Estimates for ideal, clean interfaces

At the surrogate r2SCAN+rVV10 level, a Pm-3m FeRh(110)/I4/mmm Ba2PbO4(110) junction (remark: this method failed a lab check: work of separation) shows a work per unit area to separate the interface into two free surfaces of 2.82 J m⁻².
At the surrogate r2SCAN+rVV10 level, an I4/mmm Hf3Te2(001)/P63/mmc Ho(0001) junction shows a work per unit area to separate the interface into two free surfaces of 1.48 J m⁻².
At the surrogate r2SCAN+rVV10 level, a Pnma Nb2C(100)/Pnnm NiSb2(101) junction shows a work per unit area to separate the interface into two free surfaces of 2.48 J m⁻².
At the surrogate r2SCAN+rVV10 level, a Pm-3n Nb3Pt(100)/Fm-3m LaN(100) junction (remark: this method failed a lab check: work of separation) shows a work per unit area to separate the interface into two free surfaces of 2.54 J m⁻².
According to surrogate r2SCAN+rVV10, a P63/mmc Er(0001)/I4/mmm MoSi2(001) junction has a work per unit area to separate the interface into two free surfaces of 3.82 J m⁻².
At the surrogate r2SCAN+rVV10 level, a P-6m2 ZrTe(11-20)/Im-3m Li(110) junction shows a work per unit area to separate the interface into two free surfaces of 1.23 J m⁻².
At the surrogate r2SCAN+rVV10 level, Cd(0001) bonded to TiSi2(111) (C54 structure) (remark: this method has passed no lab check, and failed one on pairs that react) shows a reversible work per unit area to separate the interface into two free surfaces of 1.02 J m⁻².
According to surrogate r2SCAN+rVV10, K(110) bonded to MoC(10−10) (tungsten carbide structure) (remark: this method has passed no lab check, and failed one on pairs that react) has a reversible work per unit area to separate the interface into two free surfaces of 1.26 J m⁻².